CuSr3Ti4O12 [I4mm], oxygen vacancy diffusion, ion charge: -2, path: the easiest / ML-HSE06 on a learned potential's paths / migration barrier 0.50 eV
pyrochlore dysprosium stannate / ML-r²SCAN (remark: without LO-TO splitting) / highest zone-center phonon frequency 754 cm-1
C6H3CsNb2O6 [P-1] / ML-r2SCAN+rVV10 / mean electron effective mass 7.4 m_e
RbK5As2 [P3m1], (11-20) surface, from the bulk band edges / ML-HSE / ionization energy 2.19 eV
Na3Al2(GdO3)3 [R-3c] / ML-r²SCAN / formation energy -3.04 eV/atom
Ba2ZrO3 [Immm], neutral O vacancy, O-rich / ML-r²SCAN / formation energy 6.59 eV
TiSbTe4 [Cm] / ML-rev-vdW-DF2 / predicted band gap 0.00 eV
Ba3HgTa2O9 [P-3m1], T = 300 K / ML-r²SCAN / isotopically pure lattice thermal conductivity 2.00 W/(m K)